Estimates for ideal, clean interfaces

Calculations on cubic GaSb(110)/hexagonal Na3As(0001) with surrogate r²SCAN+rVV10 yield an interface separation energy of 0.45 J/m².
Calculations on Ce(111) on YVO4(100) (zircon structure) with surrogate r²SCAN+rVV10 (remark: this method failed a lab check: a work of adhesion's change between two substrates) yield a work of interfacial separation per unit area of 1.76 J/m².
Calculations on P42/mnm MoO2(001) on F-43m BN(100) with surrogate r²SCAN+rVV10 (remark: this method failed a lab check: work of separation) yield an interface separation energy of 3.64 J/m².
With surrogate r²SCAN+rVV10, we obtain for cubic RuAl(100)/tetragonal Pr2O2Te(103) (remark: this method failed a lab check: work of separation) an interface separation energy of 2.55 J/m².
With surrogate r²SCAN+rVV10, we obtain for cubic Nb3Sn(100)/face-centered cubic Ni(100) an interface separation energy of 3.82 J/m².
With surrogate r²SCAN+rVV10, we obtain for cubic FeCo(110)/orthorhombic Sr2PdO3(001) (remark: this method failed a lab check: work of separation) an interface separation energy of 0.86 J/m².
Calculations on tetragonal Sn(100)/λ-NdBO3(011) with surrogate r²SCAN+rVV10 (remark: this method failed a lab check: work of separation) yield an interface separation energy of 0.57 J/m².
Calculations on P4/mmm MnPd(001) on Fm-3m Al(110) with surrogate r²SCAN+rVV10 yield an interface separation energy of 3.56 J/m².